{"formula": "SiRhAuSn", "sg": "No. 47", "xc": "ML-r2SCAN meta-GGA", "visible light transmittance of a 10 nm film [%]": 21.7}
{"formula": "Al₂CuMg", "sg": "No. 67", "xc": "ML-r2SCAN meta-GGA", "average speed of sound [km/s]": 4.16}
{"formula": "TbNaFr₂F₆", "sg": "No. 87", "xc": "ML-r2SCAN meta-GGA", "effective mass of conduction electrons within the a–b plane [mₑ]": 0.43}
{"formula": "OsW₂Se₂S₄", "sg": "No. 187", "xc": "ML-r2SCAN+rVV10 and r2SCAN", "m*_pol (electron) [mₑ]": 0.56}